Compound & Functional & Remark & Density [g/cm³] \\
\hline
melt-quenched amorphous Ca$_{10}$Se$_{90}$ & ML-r²SCAN+rVV10 & a learned potential made the glass & 4.17 \\
melt-quenched amorphous Ge$_{29}$P$_{15}$Se$_{18}$S$_{38}$ & ML-r²SCAN+rVV10 & a learned potential made the glass & 3.27 \\
amorphous Si84Ti16 oxynitride with 56% N & ML-r²SCAN+rVV10 & a learned potential made the glass & 2.96 \\
amorphous Nb37Fe24Ta22Hf17 & ML-r2SCAN & a learned potential made the glass & 11.46 \\
amorphous Si68B32 oxide & ML-r²SCAN+rVV10 & a learned potential made the glass & 2.09 \\
amorphous Si38B35Zr15La12 oxynitride with 58% N & ML-r²SCAN+rVV10 & a learned potential made the glass & 3.70 \\
melt-quenched amorphous La$_{0.96}$Lu$_{0.04}$O$_{1.147}$N$_{0.235}$ & ML-r²SCAN+rVV10 & a learned potential made the glass & 6.21 \\
amorphous Al64Te36 oxynitride with 82% N & ML-r²SCAN+rVV10 & a learned potential made the glass & 4.26 \\
melt-quenched amorphous Nb0.52Ca0.48OxNy (N/(N+O) = 0.76) & ML-r²SCAN+rVV10 & a learned potential made the glass & 4.20 \\
melt-quenched amorphous 74.2HfO$_2$·25.8Al$_2$O$_3$ & ML-r²SCAN+rVV10 & a learned potential made the glass & 7.43 \\
melt-quenched amorphous 65Al$_2$O$_3$·24P$_2$O$_5$·11K$_2$O & ML-r²SCAN+rVV10 & a learned potential made the glass & 2.66 \\
a-Co$_{76}$Fe$_{13}$Zr$_{11}$ & ML-r2SCAN & a learned potential made the glass & 8.40 \\